Machine-learning estimates for real and hypothetical materials

ML-r2SCAN predicts that AlNb2N3 in R-3m has a minimum unscreened ħω_p over polarizations of 1.72 eV.
ML-HSE06 gives KMgCeF6 in P-31c a predicted minimum direct band gap with spin-orbit coupling of 4.41 eV.
ML-r2SCAN gives SrAlReAgPd in R3m an Im ε_inter at ħω = 1 eV of 23.5.
ML-r2SCAN predicts that TbCr4Fe8 in Pm has an elastic tensor component C11 of 204 GPa.
ML-r2SCAN+U predicts that Ho2NiAl4O10 in P21/c has a phonon free energy Fph(298 K) of 60 meV per atom.
ML-r2SCAN+rVV10 gives a tetragonal ZnF2(100)/antiperovskite K3OI(110) stack an interfacial dipole shift of 2.67 eV.
ML-r2SCAN gives ZrRu2B2 in Fddd a spectral reflectance R(λ) at 550 nm of 52.7 %.
ML-r2SCAN gives Nb5Sb4Fe in P4/mmm a fractional change in magnetic moment per fractional change in volume of 1.10.
ML-r2SCAN predicts that the (11-22) face of CaPtTeO6 in P312 (from the bulk band edges) has an electron affinity (EA) of 4.38 eV.
ML-r2SCAN gives AgRu(CrO4)2 in C2/m (at 300 K) a lattice heat conductivity of 2.05 W/m·K.
ML-r2SCAN+U+rVV10 predicts that MgV2F12 in P21 has an elastic modulus (E) of 36.7 GPa.
ML-r2SCAN+U and HSE06 predicts that Mg5NiO6 in C2/m has a maximum IR mode intensity of 1866 km/mol.
ML-r2SCAN gives K3Pa2NpAs6 in R32 a splitting between the top valence band and the next same-spin band of 0.056 eV.
ML-r2SCAN + SOC gives Ca3Pb2O7 in Cmc21 a r²SCAN energy gap with spin-orbit interaction of 1.61 eV.
ML-r2SCAN gives TaNiC2 in Pnma a bulk modulus of 284 GPa.
ML-r2SCAN shifted to the HSE06 gap gives nickel pyrovanadate (Ni2V2O7) in C2/c an α at 589 nm (direct transitions only) of 0.0 per μm.
ML-HSE06 predicts that Gd6Ti2O5S8 in P21/m has a predicted minimum direct band gap of 2.16 eV.
ML-r2SCAN predicts that Rb4CdZn3F12 in R-3m (at 300 K) has a lattice thermal conductivity κL for 100 nm grains of 1.38 W/m·K.
ML-r2SCAN+U gives Mn2Pt3O8 in C2/c (at 300 K) a median heat-carrier MFP of 91 nm.
ML-r2SCAN+rVV10 gives NiMo2Te6 in C2/m an Im ε_inter at ħω = 5 eV of 9.2.
ML-r2SCAN gives Hf4Zr11Zn6Fe2Ru3 in P4/mmm a CIE 1976 lightness of 78.2.
ML-r2SCAN+U predicts that CrP2O6 in C2/m has a Poisson's ratio σ of 0.246.
ML-r2SCAN gives Mg3WZn8 in P3m1 a solar-weighted absorptance of an optically thick sample of 35.9 %.
ML-r2SCAN predicts that titanium diboride (TiB2) in P6/mmm has an elastic tensor component C33 of 473 GPa.